Machine-learning estimates, not calculations

- W2C(010) (Pbcn)/ScTaO4(010) (P2/c) stack: ML-predicted r2SCAN+rVV10 (remark: this method failed a lab check: work of separation) work of separation 2.77 J m-2
- YF3(010) (Pnma)/ZnGeP2(110) (I-42d) stack: ML-predicted r2SCAN+rVV10 work of separation 0.28 J m-2